Estimates, from a fitted model

Columns: ML-estimated smallest direct gap [electron volts]; ML-estimated volume per atom [Å³]; ML-estimated band gap [eV]; ML-estimated Debye characteristic temperature [K]
H2C6O13 = 7.25 11.3 6.74 308
Ge0.98Sn0.02Te = 0.37 27 0.64 212
Al0.15SSn0.85 = 1.67 25 1.41 220
Cs3GeH6C2S4N = 3.82 21 3.21 162
Ga4C3 = 2.30 12.7 1.57 522
Ge3P3Pt = 1.39 18.0 1.04 406
La1.3Bi0.7S3 = 1.79 24 1.35 257
Ag0.35In0.385Nd0.165Br2 = 3.29 32 2.98 125
bismuth selenochloride = 1.74 27 1.52 149
Gd3NbO7 = 4.03 13.6 3.96 422
Cu2HgSiSe4 = 1.26 22 1.26 220
O0.25S0.75 = 3.14 22 2.69 201
RbErLuAgGe2 = 0.81 25 0.59 212
Ge0.9Mn0.1F2 = 5.27 15.8 4.55 229
MgNbAg6Se8 = 1.52 25 1.31 164
SbIrSn = 0.75 22 0.47 284
GeS0.76Se0.24 = 1.48 21 1.46 255
Ge0.16Sn0.84S [Pnma, no. 62] = 1.33 24 1.25 224
K2RbBiBr4.48I1.52 = 3.14 39 2.41 123
P2RuO5 = 2.76 13.5 2.78 374
Mo0.36Nb0.001S2.639 [P6_3/mmc, no. 194] = 2.11 23 1.73 208
Ga1.88Fe0.12O3 [C2/m, no. 12] = 4.23 10.6 4.04 555
LaSeBr = 3.10 30 2.88 205
MgAu2Sn0.9Ge0.1S4 = 1.75 23 1.80 182